crystal; space group; case; functional; remark; result
molybdic oxide (MoO₃); P2₁/m; Nb at the Mo position; ML-r²SCAN+rVV10 with HSE06 band edges; further charges may be stable; (-/0) acceptor level above the valence band 1.54 eV
Sb(0001) in contact with Hf-terminated orthorhombic perovskite-type SrHfO₃(010); -; -; ML-r²SCAN+rVV10 with HSE06 band edges; -; n-type SBH 3.36 eV
Gd₂Ir₂OY₂; I4/mmm; -; ML-r²SCAN; -; estimated band-gap energy 0.00 eV
Bi₂CuY₆; P6̄2m; -; ML-r²SCAN+rVV10; -; free-carrier plasma frequency 2.10 eV
Ge₂MgNi₃; P6mm; Ge_Mg–Mg_Ge double antisite, charge: 0; ML-r²SCAN; -; close anti-site pair energy 1.29 eV
Br₁₆F₄Fr₅Rb₁₅; Pmc2₁; -; ML-r²SCAN+rVV10; -; effective mass of a hole (m*_h) 6.7 m₀
monolayer ZrSe2 on Ni(111); -; -; ML-r²SCAN+rVV10 with HSE06 band edges; this method failed a lab check; n-type SBH 0.30 eV
Ga₂Sc₅; Ibam; -; ML-r²SCAN; -; elastic shear modulus 39.3 GPa
amorphous Ga41Zn26Al18In15 oxide; -; -; ML-r²SCAN; a learned potential made the glass; static relative permittivity ε_r 11.8
Ba₈N₁₆SrZr₇ (010); P1̄; -; ML-r²SCAN; -; E_surf 0.75 J m⁻²
InP₂Sb; R3m; -; ML-r²SCAN; -; static ε_r 18.8
Sr3WN4; P-421c; (111) surface, from the bulk band edges; ML-HSE; -; ionization potential (IP) 2.84 eV
AlCu₃In₂O₆ (110); C2/m; from the bulk band edges; ML-r²SCAN; -; ionization potential (IP) 4.81 eV
lutetium tantalate (LuTaO₄); C2/c; Ga at the Ta position; ML-HSE; further charges may be stable; (-/0) acceptor level above the valence band 1.06 eV
thallic sulfide (Tl₂S₃); Fddd; (103) face, from the bulk band edges; ML-HSE; -; ionization potential (IP) 5.29 eV
LuRe on amorphous HfO2; -; -; ML-r²SCAN; "a learned potential made the glass; this method failed a lab check"; effective work function 3.35 eV
cobalt diarsenide (CoAs₂); Pnnm; -; ML-r²SCAN; -; ΔH_f -0.24 eV atom⁻¹
Fe₂GaO₆Sc; P2₁/c; -; ML-HSE; without LO-TO splitting; maximum zone-center phonon frequency (no LO-TO splitting) 713 cm⁻¹
Pb in Rh at 600 K; -; -; ML-r²SCAN; -; GB segregation free energy -0.88 eV
CaTi4O9; Pmmn; -; ML-r²SCANh; -; static ε_r 18.7
Sb2S3; C2/m; Sb vacancy, in the growth that favours it most; ML-r²SCAN+rVV10 with HSE06 band edges; further charges may be stable; midgap formation energy 0.79 eV
germanium carbide (GeC); F4̄3m; Al at the Ge position; an ML model of the study of a defect (r²SCAN, against HSE06's band edges); further charges may be stable; ΔH_f of the defect at E_F = E_VBM + E_g/2 in its most favorable growth limit 0.41 eV
VTiN2; R-3m; (01-12) surface; ML-r²SCAN+rVV10; -; work function 3.50 eV
CdInIr; Pmmm; -; ML-r²SCAN+rVV10; -; bulk modulus K 126 GPa